According to ML-HSE06, amorphous Ta$_{0.79}$Y$_{0.15}$Al$_{0.06}$O$_{1.752}$N$_{0.359}$ (remark: a learned potential made the glass) has a predicted gap with tail states of 3.75 eV.

At the ML-r2SCAN+D3 level, amorphous Si20Sb4Te52Se24 (remark: a learned potential made the glass) shows a predicted gap without tail states of 1.32 eV.

At the ML-HSE06 level, amorphous 47.3SiO$_{2}$–34.3TiO$_{2}$–9.5Al$_{2}$O$_{3}$–8.9Y$_{2}$O$_{3}$ (mol%) (remark: a learned potential made the glass) shows a predicted gap with tail states of 4.57 eV.

At the ML-HSE06 level, amorphous Si$_{0.51}$Ta$_{0.27}$Sc$_{0.22}$O$_{1.848}$N$_{0.118}$ (remark: a learned potential made the glass) shows a predicted gap with tail states of 4.62 eV.